## cesium indium antimonide Cs3InSb2 in Ibam
ML-r2SCAN+rVV10 results
predicted band-gap energy: 0.95 eV

## lanthanum cobalt boride LaCo3B in Imma, (010)-oriented surface
ML-r2SCAN results
work function Φ: 3.31 eV

## hafnium magnesium oxide glass (Mg/(Hf+Mg) = 0.09)
ML-r2SCAN+rVV10 results
remark: a learned potential made the glass
Young's modulus E: 151 GPa

## hafnium zinc germanide Hf24ZnGe15 in Imm2
ML-r2SCAN results
formation energy from the elements: -0.71 eV atom⁻¹

## cobalt manganese selenide Co4MnSe8 in F-43m
ML-r2SCAN results
bare plasma frequency ωpl: 1.62 eV

## lithium tantalum thallium selenide Li3Ta4Tl12Se34 in C2/m
ML-r2SCAN+rVV10 results
shear modulus: 10.9 GPa

## ScNiGa2/ZnO(000-1) metal-semiconductor junction
ML-r2SCAN results
areal energy density of the interface: -3.28 J m-2

## Hf in P6_3/mmc, dilute Cu impurity
ML-r2SCAN results
heat of solution ΔH_sol from the pure element: 0.66 eV

## yttrium oxide Y2O3 in Ia-3, point defect C_{O}
ML-HSE06 results
remark: further charges may be stable
acceptor ionization energy (0/-): 3.44 eV

## GaBi12Sb11O36 in P1
ML-r2SCAN+rVV10 results
K0: 39.8 GPa

## Sc6NiSn6Ru4Rh in P312
ML-r2SCAN results
shear modulus: 54 GPa

## Ca-Mg compound Ca2Mg7 in R-3m, (0001)-oriented surface
ML-r2SCAN results
surface energy: 0.71 J m-2